These calculated values have been blurred a little, so none is exact

Calculations on a nearest-neighbor pair of Ge in place of one Ga atom and a Fe_Ga substitution in wurtzite GaN in P63mc with approximate HSE06 yield an association energy for Fe_Ga(-1) + Ge_Ga(+1) → Fe_Ga–Ge_Ga(0) of 1 eV. Calculations on P on Si's site next to a vacancy of C in 4H-SiC with approximate HSE06 yield a 0/-1 charge-state transition energy above the VBM of 2.6 eV. With approximate HSE06, we obtain for substitutional Pt on the Si sublattice next to Sb at a Si site in silicon a binding energy (positive if they attract) (Pt_Si(0) + Sb_Si(+1) → Pt_Si–Sb_Si(+1)) of 0.14 eV. With approximate HSE06, we obtain for the O interstitial paired with Si occupying one Hf site at nearest-neighbour distance in polar orthorhombic HfO2 a transition level above valence band (+1/0) of 0.99 eV. Calculations on F on O's site next to N on O's site in beta-Ga2O3 in C2/m with approximate HSE06 yield a +2/+1 charge-state transition energy above the VBM of 1.38 eV. Calculations on a complex of substitutional chlorine on the oxygen sublattice and lanthanum at an aluminum site in alpha-Al2O3 with approximate HSE06 (remark: Cl_O–La_Al(-1) has rearranged away from the named sites; the host may rearrange around Cl_O–La_Al(-1); the host may rearrange around Cl_O(-1)) yield a binding energy of the complex formed via Cl_O(-1) + La_Al(0) → Cl_O–La_Al(-1) of 0.95 eV.